# Estimates from a network trained on simulations for real and hypothetical materials

Si4CrS7 (C2/m) by ML-DFT-r2SCAN → saturation magnetic polarisation Js 0.00 T
FeCoP2 (P6/mmm) by ML-DFT-r2SCAN → saturation magnetic polarisation Js 0.01 T
Sc7Mo7O30 (P-1) by ML-r2SCAN+U → saturation magnetic polarisation Js 0.03 T
Mo3N (P-3m1) by ML-DFT-r2SCAN → saturation magnetic polarisation Js 0.03 T
Al15CuO23 (Ia-3) by ML-r2SCAN+U → saturation magnetic polarisation Js 0.01 T
V2Ru3O12 (I41/a) by ML-DFT-r2SCAN → saturation magnetic polarisation Js 0.00 T
Ra4V6C9 (P2/m) by ML-DFT-r2SCAN → saturation magnetic polarisation Js 0.01 T
UCo2B2 (I4/mmm) by ML-DFT-r2SCAN → saturation magnetic polarisation Js 0.10 T
TiMnAs2 (P4/nmm) by ML-DFT-r2SCAN → saturation magnetic polarisation Js 0.04 T
ordered Co2Ge0.5Si0.5 (P3m1) by ML-DFT-r2SCAN → saturation magnetic polarisation Js 0.79 T
BaLa2Fe2O7 (P42/mnm) by ML-r2SCAN+U → saturation magnetic polarisation Js 0.00 T
Mn12NiGe3 (Pm-3m) by ML-DFT-r2SCAN → saturation magnetic polarisation Js 0.68 T